Learned estimates of DFT results for real and hypothetical materials (not calculations).

Q: What does ML-r2SCAN with HSE06's shift give for glassy Hf0.91B0.09O1.571N0.256 (remark: a learned potential made the glass; this method failed a lab check)?
A: The predicted Tauc-plot optical bandgap is 4.25 eV.

Q: What does ML-r2SCAN with hybrid band edges give for amorphous Sc0.6Zr0.4O1.7 on AlGaAs2 (remark: a learned potential made the glass; this method failed a lab check)?
A: The ΔE_c (Sc0.6Zr0.4O1.7 relative to AlGaAs2) is 1.08 eV.

Q: What does ML-DFT-r2SCAN give for GePd4 (space group I4/m)?
A: The shear elastic modulus is 37.9 GPa.

Task: estimate the ML-DFT-r2SCAN result for glassy Ga48Ge22S30 (at.%) (remark: a learned potential made the glass).
Answer: static dielectric constant ε_0 17.3